Estimated by a model fitted to DFT

compound, symmetry, case, theory, remark, result
monoclinic HfO2, -, B_Hf-Zr_Hf pair, estimated HSE06, -, reaction energy gain for B_Hf(-2) + Zr_Hf(0) → B_Hf–Zr_Hf(-2) 0.1 eV
α-Al2O3, -, complex of La at an Al site and a Co interstitial, ML-estimated HSE06, -, binding energy for E_F pinned at the valence band's top -0.62 eV
zinc-blende InP, -, Ca on In's site next to interstitial O, surrogate HSE06, -, "complex binding energy, Ca_In(-1) + O_i(0) → Ca_In–O_i(-1) 0.28 eV"
monoclinic ZrO2, P21/c, Ga substituting for O with a single Na interstitial as its nearest neighbour, estimated HSE06, -, energy released by the reaction Ga_O(+3) + Na_i(+1) → Ga_O–Na_i(+4) -0.13 eV
4H-SiC, -, one Pd atom in place of a host Si atom and a single O interstitial on neighbouring sites, estimated HSE06, -, binding energy associated with Pd_Si(0) + O_i(+1) → Pd_Si–O_i(+1) 1.05 eV
"Hf0.5Zr0.5O2 in hafnia's polar orthorhombic form, with Hf and Zr in alternate (001) planes", -, Mg on Hf's site next to Si on O's site, surrogate HSE06, -, energy released by the reaction Mg_Hf(-2) + Si_O(+4) → Mg_Hf–Si_O(+2) 3.03 eV
wurtzite GaN, -, extra Ni atom between lattice sites and interstitial Co on neighbouring sites, ML-HSE06, -, energy released by the reaction Co_i(+1) + Ni_i(+1) → Co_i–Ni_i(+2) -0.15 eV
"zircon, ZrSiO4", -, single Ti atom replacing Zr adjacent to interstitial Fe, ML-predicted HSE06, -, energy released by the reaction Ti_Zr(-2) + Fe_i(0) → Ti_Zr–Fe_i(-2) 0.65 eV
zinc-blende GaAs, -, W_i [+2], surrogate r2SCAN, -, migration energy 1.3 eV
diamond cubic Si, Fd-3m, P replacing a Si atom next to interstitial Li, estimated HSE06, -, charge-neutral pair binding energy -0.01 eV
rutile TiO2, P42/mnm, P_O-Na_i complex, ML-predicted HSE06, shallow levels aren't counted, transition level above valence band (+6/0) 2.05 eV
zinc-blende ZnS, -, interstitial H atom directly beside Be on the Zn sublattice, surrogate HSE06, -, E_B (neutral) 0.37 eV
α-quartz SiO2, -, complex of Hf on the Si sublattice and Te substituting for O at nearest-neighbour separation, estimated HSE06, shallow levels aren't counted, CBM-referenced depth of ε(+1/0) 5.29 eV